Estimates for ideal, clean interfaces

| formula | method | remark | result |
|---|---|---|---|
| Ti₂GaN(0001) [P6₃/mmc] deposited on SrTiO₃(110) [Pm3̄m] | ML-estimated r2SCAN+rVV10 | this method failed a lab check: work of separation | work of separation per unit area 2.85 J/m2 |
| R32 Ni3S2(10-11) on Fddd Sc2Te3(001) | ML-estimated r2SCAN+rVV10 | this method failed a lab check: work of separation | work of separation per unit area 0.83 J/m2 |
| Ag(100) [Fm3̄m] deposited on Fe₃Al₂Si₃(001) [P1̄] | ML-estimated r2SCAN+rVV10 | this method failed a lab check: work of separation | work of separation per unit area 2.27 J/m2 |
| MgAg(100) [Pm3̄m] deposited on AlF₃(101̄4) [R3̄c] | ML-estimated r2SCAN+rVV10 | this method failed a lab check: work of separation | work of separation per unit area 0.76 J/m2 |
| TaAs(001) [I4₁md] deposited on SnO₂(100) [P4₂/mnm] | ML-estimated r2SCAN+rVV10 | this method failed a lab check: work of separation | work of separation per unit area 4.2 J/m2 |
| Cu₂HgSiTe₄(001) [I4̄2m] deposited on BP(100) [F4̄3m] | ML-estimated r2SCAN+rVV10 | - | work of separation per unit area 1.41 J/m2 |
| RuAl(110)/LaPO₄(010) | ML-estimated r2SCAN+rVV10 | this method failed a lab check: a work of adhesion's change between two substrates | interface separation energy 0.71 J/m2 |
| Pd(111) [Fm3̄m] deposited on PtSn(101̄0) [P6₃/mmc] | ML-estimated r2SCAN+rVV10 | - | work of separation per unit area 2.82 J/m2 |